Task: estimate the ML-r2SCAN+rVV10 result for amorphous silicon aluminum boron yttrium oxynitride (Si0.75Al0.09B0.09Y0.07O0.938N0.625) (remark: a learned potential made the glass).
Answer: formation energy -2.17 eV/atom

Task: estimate the ML-r2SCAN meta-GGA result for Ca2CuNSe [P-4, No. 81].
Answer: hole mass 1.38 m_e

Task: estimate the ML-HSE06 hybrid DFT result for a substitutional Cd impurity at the Ag site (CdAg) in AgGaS5Zn3 [P1, No. 1] (remark: further charges may be stable).
Answer: transition level above valence band (0/-1) 2.87 eV

Task: estimate the ML-r2SCAN+U result for AlMnMo3O8 [P63mc].
Answer: shear modulus 78 GPa